FrTlF2 in C2/m, (10-1) surface, from the bulk band edges by ML-HSE06 -> ionisation energy 5.51 eV
MgBeB4C4 in No. 8, (10-1) slab, from the bulk band edges by ML-HSE06 -> ionisation energy 4.88 eV
TiWO5 in No. 82, (001) slab, from the bulk band edges by ML-r²SCAN -> ionisation energy 8.54 eV
Mn2P2O7 in No. 12, (10-2) slab, from the bulk band edges by ML-HSE06 -> ionisation energy 7.48 eV
Sc2Mn5Se2S6 in P4mm, (101) surface, from the bulk band edges by ML-HSE06 -> ionisation energy 5.81 eV
C6H12MnO14P2 in No. 2, (001) slab, from the bulk band edges by ML-HSE06 -> ionisation energy 6.37 eV
NZP-type BaZr4(PO4)6, (01-12) slab, from the bulk band edges by ML-r²SCAN -> ionisation energy 8.13 eV
Zn2MnSnO6 in No. 74, (101) slab, from the bulk band edges by ML-HSE06 -> ionisation energy 6.75 eV
MgHfN2 in No. 62, (101) slab, from the bulk band edges by ML-HSE06 -> ionisation energy 4.23 eV
Mg4Po3Te3O16 in Pnma, (211) surface, from the bulk band edges by ML-HSE06 -> ionisation energy 6.63 eV
NaZn7Mo4S2O14 in No. 2, (-112) slab, from the bulk band edges by ML-r2SCAN+U -> ionisation energy 5.03 eV
CoVO4 in Cmcm, (151) surface, from the bulk band edges by ML-r2SCAN+U -> ionisation energy 8.22 eV
Ba2RuBr8 in No. 12, (20-1) slab, from the bulk band edges by ML-r²SCAN -> ionisation energy 6.37 eV
AgSnO(SbO4) in No. 15, (100) slab, from the bulk band edges by ML-HSE06 -> ionisation energy 6.95 eV
Rb2Ti2O(SrO3)2 in No. 14, (010) slab, from the bulk band edges by ML-HSE06 -> ionisation energy 4.87 eV
Y4OsCl4 in No. 15, (20-1) slab, from the bulk band edges by ML-HSE06 -> ionisation energy 3.90 eV